Neural-network predictions for possibly hypothetical materials (not calculations).

Formula	Space group	System	Method	Result
Li2ZnGeO4	Pc	at 300 K	ML-DFT-r2SCAN	lattice thermal conductivity κ_pure of isotopically pure material 14.6 W/(m K)
SiAsPS6	Cc	at 300 K	ML-r2SCAN+rVV10	lattice thermal conductivity κ_pure of isotopically pure material 1.81 W/(m K)
CdAl4As4S	R3m	at 300 K	ML-DFT-r2SCAN	lattice thermal conductivity κ_pure of isotopically pure material 20.1 W/(m K)
VCu2RbTe4	Ama2	-	ML-r2SCAN+rVV10	direction-averaged phonon thermal conductivity of the isotopically pure crystal at 300 K from the Boltzmann transport equation with r2SCAN 0.57 W/(m K)
Ca3LaEu3Ga2O12	P-1	-	ML-DFT-r2SCAN	direction-averaged phonon thermal conductivity of the isotopically pure crystal at 300 K from the Boltzmann transport equation with r2SCAN 2.08 W/(m K)
Mg9Zr2Zn3Ge6O28	R3	at 300 K	ML-DFT-r2SCAN	lattice thermal conductivity κ_pure of isotopically pure material 6.6 W/(m K)
CaGa9TiO15(BO3)	P63/m	-	ML-DFT-r2SCAN	direction-averaged phonon thermal conductivity of the isotopically pure crystal at 300 K from the Boltzmann transport equation with r2SCAN 3.13 W/(m K)
YScTe3	C2/c	at 300 K	ML-r2SCAN+rVV10	lattice thermal conductivity κ_pure of isotopically pure material 2.07 W/(m K)
La4As2Te2S	C2/m	at 300 K	ML-r2SCAN+rVV10	lattice thermal conductivity κ_pure of isotopically pure material 3.8 W/(m K)
Ca5TaN5	C2/m	-	ML-r2SCAN+rVV10	direction-averaged phonon thermal conductivity of the isotopically pure crystal at 300 K from the Boltzmann transport equation with r2SCAN 5.4 W/(m K)
B4H8Cl2CoO2	C2/c	calculated at 300 K	ML-r2SCAN+rVV10	lattice thermal conductivity κ_pure of isotopically pure material 1.66 W/(m K)
LiP4N7	Pmn21	at 300 K	ML-DFT-r2SCAN	lattice thermal conductivity κ_pure of isotopically pure material 26.6 W/(m K)